crystal & symmetry & functional & estimated energy band gap [eV] \\
\hline
BaBi$_4$Pd$_6$Au$_4$ & Pmma & ML-r2SCAN+rVV10 & 0.0 \\
RbKHf4Pt4ON & P4/mmm & ML-DFT (r2SCAN) & 0.0 \\
Cr2WO4Cl4 & I41/amd & ML-r2SCAN+U & 2.4 \\
CaMg22ScZn2 & R-3m & ML-DFT (r2SCAN) & 0.0 \\